Surrogate-model predictions

| Formula | Symmetry | Case | Theory | Remark | Result |
|---|---|---|---|---|---|
| diamond cubic Si | - | Ag_Si-Ge_Si complex | ML-HSE06 | shallow levels aren't counted | 0/-1 charge-state transition energy above the VBM 0.79 eV |
| AlAs | F-43m | Li_Al–V_Al complex, q = -5, zinc-blende | ML-estimated HSE06 | - | rate-limiting migration barrier 1.66 eV |